CuPd(110) on NaF(110) (rock salt structure) / ML-r²SCAN+rVV10 with HSE06 band edges / electron barrier: 3.93 eV